According to ML-DFT-r2SCAN, the (11-20) BiAg3Se3 surface (space group R-3) has a hydrogen adsorption energy calculated with the r²SCAN functional of 0.77 eV.

According to ML-r²SCAN+rVV10 with HSE06 band edges, a LuMg(100) contact on 4H SiC(0001)B, fit 3 (remark: this method failed a lab check) has an electron Schottky barrier of 1.20 eV.